Properties predicted by machine learning for real and hypothetical materials

ML-r2SCAN run on LaCo₂Si₂ (space group Amm2) finished: ρ(300 K) = 29 micro-ohm cm
ML-r²SCAN+rVV10 run on K3LaBr6 (space group R-3) finished: shear elastic modulus = 5 GPa